Rough figures, taken from calculations and perturbed at random

approximate HSE06 run on Hf0.5Zr0.5O2 in hafnia's polar orthorhombic form, with Hf and Zr in alternate (001) planes, Y_Zr substitutional defect directly beside the Ti-on-Hf substitution finished: binding energy (positive if they attract) (Fermi level at mid-gap) = 0.28 eV
approximate HSE06 run on corundum (Al2O3), Mg_Al-H_i complex finished: Fermi-level-dependent binding energy at the conduction band's bottom = -0.43 eV